Estimates, from a fitted model

Columns: ML-estimated elastic constant C33 [GPa]; ML-estimated linear thermal expansion coefficient [10⁻⁶/K]
O₀.₈Al₁.₂: 256 10.0
HoMn₂B₂N: 307 10.2
yttrium vanadium tungsten oxide (Y₃V₃WO₁₅): 252 6.0
In₈SiGe₇: 88 14.6
intermetallic Pt₀.₃Ni₀.₇: 289 12.0
Mg5P3O12F: 212 10.7
CeCr₂Si₂N: 238 11.2
Ba₃Dy₂I₂O₅: 62 15.9
Sc0.5Ga0.5As: 94 8.8
intermetallic CeRhAl₅: 191 12.4
intermetallic Zn₀.₀₆In₀.₉₄: 58 27.6
Co₃NiClF₁₀: 90 14.9
intermetallic RhNi₂: 311 11.4
molybdenum monocarbide (MoC): 818 4.9
Li₂Er₂Sb₂O₇: 145 11.7
cesium lead bromide (Cs₃PbBr₅): 21.3 37.8